Estimates, from a fitted model

Columns: ML-estimated volume per atom [Å³]; ML-estimated Debye θ [K]
HoFe2Rh2 [I4/mmm]: 15.81 275
SrAlSO₅F: 11.95 497
Na₂SeSiO₅: 12.99 439
Sr2ScN3: 17.17 388
CaPbGe: 26.5 188
Ba2Ru2O5: 14.44 333
C₉Fe₃NdO₉ [#186]: 15.83 352
EuSi₀.₁Al₁.₉Ga₂: 20.7 300
CsCrS2 [R-3m]: 23.3 269
CrAg₃IO₄: 15.64 197
K₂BaSm₆AlF₂₅: 14.25 319
Ba₃MgRu₂O₉: 13.79 385
LaGeCu₂: 19.26 262
Eu₀.₂₆Sm₁₂.₇₄Gd₃O₂₄: 15.64 379
Ti(SiO₃)₂: 11.80 685
Ba3Lu1.95Eu0.05O5H2: 16.39 295
Cs₂Sr₃Br₄O₂: 30.9 165
SrCsFe₃F₁₂: 15.11 313
K₄C₁₃Se₅O₂: 20.2 185
KCeP2H2VO7: 12.81 407
NaYH₂C₂SeO₉: 11.82 352
H₆PbN₂Cl₂O₃: 12.48 216
Zr₂Co₂₁Si₆: 11.63 448
KCeC₂O₆F: 13.41 345